Estimated by a model fitted to DFT

When Ca interstitial [+2] in SiC (space group P63mc) (4H) is calculated with ML-HSE06, the migration energy is 2.49 eV.
We ran ML-HSE06 on interstitial C atoms carrying total charge 0 in HfO2 (polar orthorhombic) and found that its migration enthalpy is 1.42 eV.
We ran estimated HSE06 on Re on Ge's site next to interstitial Li in diamond-cubic Ge and found that its binding energy (positive if they attract) (Fermi level at the conduction band's bottom) is 0.37 eV.
When C on the O site paired with an extra, interstitial Li atom in α-quartz SiO2 is calculated with surrogate HSE06, the association energy for C_O(-1) + Li_i(+1) → C_O–Li_i(0) is 1.79 eV.
We ran ML-predicted r2SCAN on Ru_int [+2] in BN (space group P63/mmc) (hexagonal) and found that its kinetic barrier to long-range diffusion is 0.62 eV.
We ran surrogate HSE06 on In on Ga's site next to Mo on Ga's site in β-Ga2O3 (remark: shallow levels aren't counted) and found that its transition level for +1/0 relative to the VBM is 3.14 eV.
When the 1NN complex of an interstitial Fe atom with Sc at a site normally held by La in rhombohedral LaAlO3 is calculated with ML-HSE06, the energy gain upon Sc_La(0) + Fe_i(+2) → Sc_La–Fe_i(+2) is 0.68 eV.
When C substituting O and migrating via a O vacancy in the -2 charge state in GeO2 (space group P3121) (α-quartz) is calculated with estimated r2SCAN, the long-range migration barrier is 3.43 eV.